1. orthorhombic Gd₂N₄ScSr (Imma): ML-r2SCAN elastic shear modulus 83 GPa
2. rhombohedral CdF₆Si (R3̄m), (112̄0) surface: ML-r2SCAN+rVV10 VBM depth below vacuum 10.13 eV
3. ScRu2Ge2 (P-3m1): ML-PBEsol ΔE_f -0.47 eV per atom
4. trigonal Rh₁₁Ti (P3̄m1), (101̄2) surface: ML-r2SCAN surface energy 2.38 J m⁻²